crystal & theory & remark & result \\
\hline
In0.9375Ga0.0625P/Hg0.25Cd0.75S, coherently strained to (110)-oriented GaAs & ML-HSE06 + spin-orbit coupling & this method failed a lab check & band offset VBM(In0.9375Ga0.0625P) − VBM(Hg0.25Cd0.75S) 0.74 eV \\
MgS0.4375Te0.5625/MgSe, coherently strained to (001)-oriented ZnS0.0625Te0.9375 & ML-HSE06 + spin-orbit coupling & this method failed a lab check & band offset VBM(MgS0.4375Te0.5625) − VBM(MgSe) 0.94 eV \\
ZnTe/Zn0.375Mg0.625Te, coherently strained to (001)-oriented Zn0.125Cd0.875Te & ML-HSE06 + spin-orbit coupling & this method failed a lab check & band offset VBM(ZnTe) − VBM(Zn0.375Mg0.625Te) 0.56 eV \\
InAs0.75P0.25/In0.4375Al0.5625As on InP(001) & ML-HSE06 + spin-orbit coupling & this method failed a lab check & band offset VBM(InAs0.75P0.25) − VBM(In0.4375Al0.5625As) 0.30 eV \\
In0.3125Ga0.6875Sb/ZnTe, coherently strained to (001)-oriented InP & ML-HSE06 + spin-orbit coupling & this method failed a lab check & band offset VBM(In0.3125Ga0.6875Sb) − VBM(ZnTe) 0.93 eV \\
Hg0.6875Cd0.3125S/Hg0.0625Cd0.9375S, coherently strained to (001)-oriented In0.875Al0.125As & ML-HSE06 + spin-orbit coupling & this method failed a lab check & band offset VBM(Hg0.6875Cd0.3125S) − VBM(Hg0.0625Cd0.9375S) 0.39 eV \\
In0.6875Al0.3125P/Si on Ge(110) & ML-HSE06 + spin-orbit coupling & this method failed a lab check & band offset VBM(In0.6875Al0.3125P) − VBM(Si) -0.37 eV \\
In0.1875Ga0.8125As0.5625P0.4375/GaAs0.5P0.5, coherently strained to (110)-oriented GaP0.875Sb0.125 & ML-HSE06 + spin-orbit coupling & this method failed a lab check & band offset VBM(In0.1875Ga0.8125As0.5625P0.4375) − VBM(GaAs0.5P0.5) 0.19 eV \\
ZnO/In0.1875Al0.8125N, coherently strained to (0001)-oriented GaN & ML-HSE06 + spin-orbit coupling & this method failed a lab check & band offset VBM(ZnO) − VBM(In0.1875Al0.8125N) 0.39 eV \\
ZnS0.375Se0.625/Ge0.9375Sn0.0625 on Ge(110) & ML-HSE06 + spin-orbit coupling & this method failed a lab check & band offset VBM(ZnS0.375Se0.625) − VBM(Ge0.9375Sn0.0625) -1.85 eV \\
In0.75Al0.25As0.3125P0.125Sb0.5625/Zn0.3125Cd0.6875Te, coherently strained to (001)-oriented CdTe & ML-HSE06 + spin-orbit coupling & this method failed a lab check & band offset VBM(In0.75Al0.25As0.3125P0.125Sb0.5625) − VBM(Zn0.3125Cd0.6875Te) 0.45 eV \\
ZnSe/Si0.65625Ge0.34375, coherently strained to (110)-oriented Ge & ML-HSE06 + spin-orbit coupling & this method failed a lab check & band offset VBM(ZnSe) − VBM(Si0.65625Ge0.34375) -1.13 eV \\